NbIn6Ga2 [C2/m] was studied in ML-r²SCAN, where its RMS Fermi velocity equals 6.36 ×10⁵ m/s.
Within ML-r²SCAN, La23PdAl72 [P-6m2] is found to have an RMS Fermi velocity of 3.45 ×10⁵ m/s.
Ag9Zn2Al [R-3] was studied in ML-r²SCAN, where its RMS Fermi velocity equals 11.3 ×10⁵ m/s.
Ti5MnPd4 [P4/mmm] was studied in ML-r²SCAN, where its RMS Fermi velocity equals 3.15 ×10⁵ m/s.
Within ML-r²SCAN, TiNb2Se4S2 [P3m1] is found to have an RMS Fermi velocity of 2.01 ×10⁵ m/s.
Within ML-r²SCAN+rVV10, EuOCl (europium oxide chloride) [P-42_1m] is found to have an RMS Fermi velocity of 0.82 ×10⁵ m/s.
Within ML-r²SCAN, CaNb3In2 [C2/m] is found to have an RMS Fermi velocity of 3.14 ×10⁵ m/s.
Within ML-r²SCAN, MgTi4Ga4GePd [P-6m2] is found to have an RMS Fermi velocity of 2.49 ×10⁵ m/s.
Mg2IrZn [P4/mmm] was studied in ML-r²SCAN, where its RMS Fermi velocity equals 9.1 ×10⁵ m/s.
GaCuGe3H3 [P3m1] was studied in ML-r²SCAN, where its RMS Fermi velocity equals 7.65 ×10⁵ m/s.
Pd2Pt4Sb [P1] was studied in ML-r²SCAN, where its RMS Fermi velocity equals 2.45 ×10⁵ m/s.
Within ML-r²SCAN, Sr6Zn5Al [Cmmm] is found to have an RMS Fermi velocity of 5.15 ×10⁵ m/s.
SmIrSn [P4/nmm] was studied in ML-r²SCAN, where its RMS Fermi velocity equals 3.84 ×10⁵ m/s.
TaAgTe [F-43m] was studied in ML-r²SCAN, where its RMS Fermi velocity equals 3.31 ×10⁵ m/s.
Within ML-r²SCAN, RuPtGaSn [Pmmm] is found to have an RMS Fermi velocity of 7.27 ×10⁵ m/s.
Within ML-r²SCAN, In4Re3OsSe16 [Pm] is found to have an RMS Fermi velocity of 1.74 ×10⁵ m/s.
Within ML-r²SCAN, La4Fe3Si [Pmm2] is found to have an RMS Fermi velocity of 1.91 ×10⁵ m/s.
Within ML-r²SCAN, Mn4Co8Th3Sn [R-3m] is found to have an RMS Fermi velocity of 2.38 ×10⁵ m/s.
Hf4LiGa [P4/mcc] was studied in ML-r²SCAN, where its RMS Fermi velocity equals 2.88 ×10⁵ m/s.
Zr3Nb2Se7 [C2/m] was studied in ML-r²SCAN, where its RMS Fermi velocity equals 2.81 ×10⁵ m/s.
Within ML-r²SCAN, Mg4Sc2As8Pd10Au5 [Pmm2] is found to have an RMS Fermi velocity of 4.58 ×10⁵ m/s.
Y6Ag2Pt3Au4 [P4/mbm] was studied in ML-r²SCAN, where its RMS Fermi velocity equals 4.25 ×10⁵ m/s.
Y5Ga4 [C2/m] was studied in ML-r²SCAN, where its RMS Fermi velocity equals 2.84 ×10⁵ m/s.
LaSb2 (lanthanum diantimonide) [I4_1/amd] was studied in ML-r²SCAN, where its RMS Fermi velocity equals 6.68 ×10⁵ m/s.